According to ML-r2SCAN meta-GGA, crystalline Hf₃MoN₄ in contact with amorphous HfO₂ (remark: a learned potential made the glass; this method failed a lab check) has an effective metal work function of 3.70 eV.
According to ML-HSE06 hybrid DFT, In₂BaTeO₆ (space group Cc) has a high-frequency dielectric constant ε∞ of 4.02.
At the ML-r2SCAN+rVV10 with HSE06 band edges level, AuSn (101̄0)/GaGeTe (0001) (remark: this method failed a lab check) shows an electron injection barrier of 0.32 eV.
According to ML-r2SCAN meta-GGA, crystalline NiLu on amorphous Al2O3 (remark: a learned potential made the glass; this method failed a lab check) has an effective metal work function of 3.39 eV.